Machine-learning estimates, not calculations

Calculations on YPt3(110) deposited on LaNi2(110) with ML-predicted r²SCAN+rVV10 yield a work of separation of 4 J/m2.

With ML-predicted r²SCAN+rVV10, we obtain for titanium trialuminide (101) deposited on Zr3GeO8(101) (remark: this method failed a lab check: work of separation) a work of separation of 2.3 J/m2.

With ML-predicted r²SCAN+rVV10, we obtain for dinickel silicide (001) deposited on rubidium telluride (111) (remark: this method failed a lab check: work of separation) a work of separation of 0.7 J/m2.

Calculations on calcium(111)/rock salt-type calcium oxide (110) with ML-predicted r²SCAN+rVV10 (remark: this method failed a lab check: a work of adhesion's change between two substrates) yield a work of separation of 1.3 J/m2.

Calculations on Fm-3m Co2MnSi(111) on P63/mmc MnTe(10-10) with ML-predicted r²SCAN+rVV10 (remark: this method failed a lab check: work of separation) yield a work of separation of 2.2 J/m2.

Calculations on PtSn(10-11) deposited on TaNi2(112) with ML-predicted r²SCAN+rVV10 yield a work of separation of 3.8 J/m2.

Calculations on FeNi(100) deposited on hafnium monosilicide (210) with ML-predicted r²SCAN+rVV10 yield a work of separation of 3.4 J/m2.

With ML-predicted r²SCAN+rVV10, we obtain for indium arsenide (110) deposited on gadolinium aluminate (100) a work of separation of 0.5 J/m2.

Calculations on tungsten carbide (10-11) deposited on niobium diboride (0001) with ML-predicted r²SCAN+rVV10 yield a work of separation of 5.6 J/m2.

Calculations on beryllium diphosphide (11-1) deposited on tetragonal zirconia(101) with ML-predicted r²SCAN+rVV10 yield a work of separation of 1.5 J/m2.

Calculations on zirconium ditelluride (0001) deposited on tetragonal hafnium oxide (101) with ML-predicted r²SCAN+rVV10 (remark: this method failed a lab check: work of separation) yield a work of separation of 0.3 J/m2.

With ML-predicted r²SCAN+rVV10, we obtain for lead sulfide (110) deposited on niobium iron antimonide (110) a work of separation of 2.1 J/m2.